Within ML-r2SCAN+rVV10 with HSE06 band edges, a vacant B site (VB) in BGa₂Sb₃ (Cc, monoclinic) (remark: further charges may be stable) is found to have a (0/-1) charge transition level above the VBM of 0.08 eV.
Pd on Zr's site in La2Zr2O7 (C2/m) was studied in ML-r2SCAN with HSE06 band edges (remark: further charges may be stable), where its (0/-1) charge transition level above the VBM equals 2.37 eV.
A C-on-P substitution (CP) in InCdPS (R3m, rhombohedral) was studied in ML-r2SCAN+rVV10 with HSE06 band edges (remark: further charges may be stable), where its (0/-1) charge transition level above the VBM equals 0.07 eV.
Within ML-HSE06 hybrid DFT, antisite Au on the Y sublattice (AuY) in YAu₃O₆ (P1̄, triclinic) (remark: further charges may be stable) is found to have a (0/-1) charge transition level above the VBM of 1.44 eV.
Within ML-HSE06 hybrid DFT, a C-on-S substitution (CS) in beta-potassium bismuth sulfide (remark: further charges may be stable) is found to have a (0/-1) charge transition level above the VBM of 1.27 eV.
A Mg-on-Y substitution (MgY) in CuYO₂ (R3̄m, rhombohedral) was studied in ML-r2SCAN with HSE06 band edges (remark: further charges may be stable), where its (0/-1) charge transition level above the VBM equals 0.66 eV.
A F-on-O substitution (FO) in lead(II) oxide (PbO) (P4/nmm, tetragonal) was studied in ML-HSE06 hybrid DFT (remark: further charges may be stable), where its (0/-1) charge transition level above the VBM equals 2.19 eV.
Within ML-r2SCAN with HSE06 band edges, Mg on Ga's site in SrGa2O4 (P21/c) (remark: further charges may be stable) is found to have a (0/-1) charge transition level above the VBM of 1.53 eV.
A Cr-on-Ge substitution (CrGe) in Ge₇Si₉ (Pm, monoclinic) was studied in ML-HSE06 hybrid DFT (remark: further charges may be stable), where its (0/-1) charge transition level above the VBM equals 0.55 eV.
Within ML-DD-RSH-CAM, Cr on Ga's site in GaAs (F-43m) (remark: further charges may be stable) is found to have a (0/-1) charge transition level above the VBM of 0.72 eV.
Within ML-r2SCAN+rVV10 with HSE06 band edges, a Fe-on-Sb substitution (FeSb) in antimony trisulfide (Sb₂S₃) (P1̄, triclinic) (remark: further charges may be stable) is found to have a (0/-1) charge transition level above the VBM of 1.12 eV.
Within ML-DD-RSH-CAM, C on Sb's site in CdInSbTe (R3m) (remark: further charges may be stable) is found to have a (0/-1) charge transition level above the VBM of 0.00 eV.
Within ML-HSE06 hybrid DFT, a Li-on-Zn substitution (LiZn) in TiZnCu₂Se₄ (I4̄2m, tetragonal) (remark: further charges may be stable) is found to have a (0/-1) charge transition level above the VBM of 0.05 eV.
Within ML-r2SCAN+rVV10 with HSE06 band edges, a N-on-O substitution (NO) in sodium dipotassium citrate (C₆H₅K₂NaO₇) (P1̄, triclinic) (remark: further charges may be stable) is found to have a (0/-1) charge transition level above the VBM of 3.68 eV.
Within ML-DD-RSH-CAM, a Zr-on-Bi substitution (ZrBi) in BiZnSr₂P (P2₁/m, monoclinic) (remark: further charges may be stable) is found to have a (0/-1) charge transition level above the VBM of 0.56 eV.
K on Sn's site in BaSnTeO6 (P-31c) was studied in ML-r2SCAN with HSE06 band edges (remark: further charges may be stable), where its (0/-1) charge transition level above the VBM equals 1.93 eV.